Approximate values from a learned model (not calculations).

Q: What does ML-r2SCAN+rVV10 with HSE06 band edges give for orthorhombic Cs$_2$Se$_3$(010) contacted by α-MoB(001) (remark: this method failed a lab check)?
A: The E$_c$ − E$_F$ at the interface is 0.39 eV.

Task: estimate the ML-DFT (r2SCAN) result for CaH$_2$ (#62) (remark: without LO-TO splitting).
Answer: ω$_{max}$(Γ) 1195 cm⁻¹

Task: estimate the ML-DFT (r2SCAN) result for an IrMo$_5$Nb$_6$(101) slab (#71).
Answer: E$_{surf}$ 3.08 J/m2

Task: estimate the ML-DFT (r2SCAN) result for 86.7SiO$_2$–11.2MgO–2Ta$_2$O$_5$ glass (mol%) (remark: a learned potential made the glass).
Answer: estimated band gap (tail states included) 4.28 eV

Task: estimate the ML-hybrid DFT (HSE06) result for Li substituting for Cd in CdCu$_2$GeTeSe$_3$ (#8) (remark: further charges may be stable).
Answer: ε(−/0) − E$_v$ 0.04 eV

Task: estimate the ML-HSE06+SOC result for a ZnS$_{0.25}$Se$_{0.75}$/Si$_{0.28125}$Ge$_{0.59375}$Sn$_{0.125}$ heterostructure, coherently strained to (110)-oriented GaAs (remark: this method failed a lab check).
Answer: band offset VBM(ZnS$_{0.25}$Se$_{0.75}$) − VBM(Si$_{0.28125}$Ge$_{0.59375}$Sn$_{0.125}$) -1.69 eV

Q: What does ML-r2SCAN+rVV10 with HSE06 band edges give for a CuAu(101) coating on cadmium fluoride (111)?
A: The E$_c$ − E$_F$ at the interface is 0.71 eV.

Q: What does ML-r2SCAN+rVV10 with HSE06 band edges give for tetragonal AlGaAs$_2$(100) [zincblende (110)] contacted by α-Pt$_2$Si(112) (remark: this method failed a lab check)?
A: The E$_c$ − E$_F$ at the interface is 0.89 eV.